Estimates from a network trained on simulations (not simulated directly):

Crystal  Symmetry  System  Functional  E$_{form}$ [eV]
Sc$_4$Sb$_3$Se  Pmm2, No. 25  $\mathrm{V_{Sb}}$ (q = 0), Sb-rich  ML-r2SCAN meta-GGA  3.19